Approximate values: calculated results with some random noise added.

For reference, the approximate DFT-r2SCAN E_mig for 3D diffusion for sulfur hopping between interstitial positions in zinc-blende GaSb (charge state 0) (remark: The final single points moved r2SCAN's barrier by -0.23 eV, so it depends on the k-points, or on which electronic state a run finds) is 0.82 eV.
We consider Au migration by the interstitial mechanism in GeO2 (P3121, α-quartz, charge +1), for which the approximate DFT-r2SCAN migration energy (E_m) parallel to [0 0 1] is about 0.5 eV.
In the case of calcium hopping between interstitial positions in diamond-cubic Ge (charge state +2), the E_mig for 3D diffusion from approximate DFT-r2SCAN is about 1.2 eV.
Q: What is the approximate r2SCAN+rVV10 with HSE06 band edges valence-band edge of CaGeN2 above that of MgAl2O4 for the chalcopyrite CaGeN2 (001)/cubic MgAl2O4 (100) heterojunction? A: about 1.8 eV.
System: Si-site B at the junction of amorphous Ti0.50Si0.50 with Si (sample no. 15, layer 2, site no. 4, local environment: 1 Ti, 4 Si); functional: approximate HSE06 + spin-orbit coupling; segregation energy ΔE_seg vs. bulk: about -0.63 eV.
Entry for vacancy-assisted diffusion of substitutional sulfur on oxygen sites in corundum Al2O3 (charge state 0) (remark: At the highest saddle the closed shell isn't the lowest electronic state): approximate DFT-HSE06 E_m in the (0 0 1) plane = about 4.8 eV.
Note on substitutional Be on Ge or Si sites at the Si/Si0.75Ge0.25(001) heterointerface (sheet concentration of 1.66×10¹⁴ atoms/cm²) (remark: the alloy is an ordered stand-in): energy relative to the main interface site (Si site, third atomic layer of Si0.75Ge0.25) with approximate DFT-r2SCAN is about -0.01 eV.
When V_Al in wurtzite AlN (remark: v_Al can rearrange into a lower defect) is treated with approximate DFT-r2SCAN, the (0/−) thermodynamic transition level above the valence band edge is about 1.7 eV.
In this work, the E_bind for Mg_Si⁺ + P_Si⁺ ⇌ (Mg_Si-P_Si)²⁺ (positive means attraction) for P_Si-Mg_Si in α-quartz SiO2 (remark: the host may rearrange around Mg_Si–P_Si(+2); the host may rearrange around Mg_Si(+1); a lower state of Mg_Si(+1) may be missing) at the approximate DFT-HSE06 level is about 0.31 eV.
If you need the segregation energy ΔE_seg vs. bulk for the S-doped a-Ti0.50Si0.50/Si contact (wide sample 8, dopant on Si site 3 in the film, next to 6 Ti + 1 Si), approximate r2SCAN (VASP, relaxed) gives -3.6 eV.
